Compound, Space group, Functional, Bulk modulus [GPa]
Al8H10Na4O13, C222_1, ML-r²SCAN+rVV10, 78